Q: What does ML-r²SCAN+rVV10 with HSE06 band edges give for Ho2O3 (110) with an YPd3 (110) overlayer (remark: this method failed a lab check; 4f levels left out)?
A: The p-SBH is 3.99 eV.

Task: estimate the ML-r²SCAN+rVV10 with HSE06 band edges result for Fm-3m TbTe(100) on C2/m CuNbO3(110) (remark: this method failed a lab check; 4f levels left out).
Answer: p-SBH 1.99 eV

Q: What does ML-r²SCAN+rVV10 with HSE06 band edges give for monoclinic ZrO2 (110) with a Ta4AlC3 (0001) overlayer (remark: this method failed a lab check)?
A: The p-SBH is 4.26 eV.

Task: estimate the ML-r²SCAN+rVV10 with HSE06 band edges result for Sc2Te3 (001) with an Al (111) overlayer (remark: this method failed a lab check).
Answer: p-SBH 0.12 eV

Task: estimate the ML-r²SCAN+rVV10 with HSE06 band edges result for BeTe (110) with a ScS (100) overlayer (remark: this method failed a lab check).
Answer: p-SBH 1.34 eV

Q: What does ML-r²SCAN+rVV10 with HSE06 band edges give for Fm-3m Au(100) on Pn-3m Ag2O(100), fit 3 (remark: this method failed a lab check)?
A: The p-SBH is 0.71 eV.

Q: What does ML-r²SCAN+rVV10 with HSE06 band edges give for cubic ZnS (100) with a Mo (100) overlayer (remark: this method failed a lab check)?
A: The p-SBH is 1.86 eV.

Task: estimate the ML-r²SCAN+rVV10 with HSE06 band edges result for P63/mmc RhTe(10-11) on P-3m1 BaMg2As2(0001) (remark: this method failed a lab check).
Answer: p-SBH 0.71 eV

Q: What does ML-r²SCAN+rVV10 with HSE06 band edges give for MgSiAs2 (100) with a PtSn2 (110) overlayer (remark: this method failed a lab check)?
A: The p-SBH is 0.74 eV.

Q: What does ML-r²SCAN+rVV10 with HSE06 band edges give for AlInP2 (112) [zincblende (110)] with a Hf (10-10) overlayer (remark: this method failed a lab check)?
A: The p-SBH is 1.31 eV.

Task: estimate the ML-r²SCAN+rVV10 with HSE06 band edges result for CdGeAs2 (100) with a CoGe (001) overlayer (remark: this method failed a lab check).
Answer: p-SBH 0.33 eV

Task: estimate the ML-r²SCAN+rVV10 with HSE06 band edges result for monoclinic HfZrO4 (10-2) [ferroelectric hafnia (210)] with a Tm (0001) overlayer (remark: this method failed a lab check; 4f levels left out).
Answer: p-SBH 4.72 eV

Task: estimate the ML-r²SCAN+rVV10 with HSE06 band edges result for Ca2Si (100) with a HoHg (100) overlayer (remark: this method failed a lab check; 4f levels left out).
Answer: p-SBH 0.53 eV

Q: What does ML-r²SCAN+rVV10 with HSE06 band edges give for SiC2N4 (110) with a Re (0001) overlayer (remark: this method failed a lab check)?
A: The p-SBH is 2.64 eV.

Task: estimate the ML-r²SCAN+rVV10 with HSE06 band edges result for Ba3P4 (110) with a TaO2 (110) overlayer (remark: this method failed a lab check).
Answer: p-SBH 0.56 eV

Task: estimate the ML-r²SCAN+rVV10 with HSE06 band edges result for BeS (110) with a ThP (100) overlayer (remark: this method failed a lab check).
Answer: p-SBH 3.15 eV